We used a machine-learned model to estimate what the named method would give for every value below; these are not calculations or measurements. Some random noise has been added.

In the case of a substitutional As atom at the interface of Si(001) with an overlayer of amorphous Al2Mg2O5 (remark: an idealized interface; a learned potential made the glass), the minimum segregation energy (interface minus semiconductor interior, at the most favourable site) from ML-r2SCAN is -0.5 eV.
The ML-r2SCAN result for the dopant segregation energy (best interface site relative to the semiconductor interior, negative if the interface is preferred) of Te on the Si sublattice at the NiGe/Si(001) interface (remark: an idealized interface) is -2.3 eV.
[ML-r2SCAN] The interface segregation energy for Sc at an interstitial site at the boundary between Si(001) and a film of Mo (bcc) (remark: an idealized interface) is -2.5 eV.
For a system consisting of one C atom in place of a host Si atom located at the Si(001)/amorphous Sn0.6Zn0.4O1.6 boundary (remark: an idealized interface; a learned potential made the glass), the ML-r2SCAN bulk-to-interface transfer energy (dopant energy at the best interface site minus that in the semiconductor) is -0.8 eV.
Note that the ML-r2SCAN segregation energy per dopant atom for Mo at an interstitial site at the Si(111) face beneath a layer of Pb (remark: an idealized interface) is -1.23 eV.
The ML-r2SCAN functional places the segregation energy (final minus initial energy as the dopant leaves the semiconductor interior for the best interface site) for Al on the Ge sublattice at the interface between Nb3Ge (A15) and Ge(111) (remark: an idealized interface) at -1.0 eV.
The ML-r2SCAN solute segregation energy (energy with the dopant at its preferred interface site less that with it in the semiconductor) for WGe2 (MoSi2 type) on Si(001) with an extra Ni atom between lattice sites at the interface (remark: an idealized interface) is -1.62 eV.
Here the solute segregation energy (energy with the dopant at its preferred interface site less that with it in the semiconductor) for interstitial Fe at the amorphous Sn0.6Zn0.4O1.6/Si(001) interface (remark: an idealized interface; a learned potential made the glass) is given by ML-r2SCAN as -0.5 eV.
The predicted segregation energy (minimum dopant energy over interface sites minus its energy within the semiconductor) for As on the Si sublattice at the interface that Si(111) forms with Hf5Si3 (Mn5Si3 type) (remark: an idealized interface), using ML-r2SCAN, is -0.9 eV.
With the ML-r2SCAN functional, the segregation energy for a single Mo interstitial sitting between the LaSi (FeB type) film and the SiGe(001) surface (remark: an idealized interface) works out to -0.46 eV.
Method: ML-r2SCAN; property: bulk-to-interface transfer energy (dopant energy at the best interface site minus that in the semiconductor); structure: the Sc_i defect at the Si(111) face beneath a layer of TiAl3 (remark: an idealized interface); value: about -1.9 eV.
The segregation energy per dopant atom for a single Sb atom replacing Si placed at the Hf5Si3-on-Si(111) interface (remark: an idealized interface), according to ML-r2SCAN, is -0.5 eV.
Our ML-r2SCAN estimate of the segregation energy (energy change on moving the dopant from inside the semiconductor to its most stable interface site) for Al on the Ge sublattice at the interface of Hf2Si on Ge(001) (remark: an idealized interface) is about -0.5 eV.
Our ML-r2SCAN estimate of the segregation energy per atom (most stable interface position minus a position inside the semiconductor) for Mn at an interstitial site at the interface of Si(111) with an overlayer of Er5Si3 (remark: an idealized interface) is -1.9 eV.
